These calculated values have been blurred a little, so none is exact.

In this work, the migration barrier (in all three dimensions) for S-vacancy-assisted migration of S-site O in zinc-blende ZnS (charge state 0) at the approximate DFT-HSE06 level is about 2.64 eV.
Approximate DFT-r2SCAN puts the migration barrier (in all three dimensions) for Be migration by the interstitial mechanism in Al2O3 (R-3c, corundum, charge +2) at about 1.34 eV.
Approximate DFT-HSE06 migration barrier (within the (0 0 1) plane) for Zr diffusing interstitially in 4H-SiC (charge state +4): about 1.5 eV.
System: Ni migration by the interstitial mechanism in ZnSe (F-43m, zinc-blende, charge 0); functional: approximate DFT-r2SCAN; migration barrier (in all three dimensions): 0.40 eV.
If you need the migration barrier (along [1 0 0]) for Cu migration by the interstitial mechanism in HfZrO4 (Pc, ordered ferroelectric, charge +2, unpaired electrons: 1), approximate DFT-HSE06 gives about 1.84 eV.
The migration barrier (along [0 0 1]) obtained with approximate DFT-HSE06 for Fe diffusing interstitially in α-quartz GeO₂ (charge state +2, unpaired electrons: 4) is about 0.29 eV.
The migration barrier (in all three dimensions) that approximate DFT-r2SCAN assigns to Ta migration by the interstitial mechanism in ZnSe (F-43m, zinc-blende, charge +2, unpaired electrons: 3) (remark: If the spin changes on the way, to 1 unpaired electrons, the barrier in r2SCAN could be as low as 1.30 eV) is about 1.5 eV.
